Within ML-HSE06+D3, As12In11SbS36 (space group Pm) is found to have a predicted VBM–CBM gap of 1.61 eV.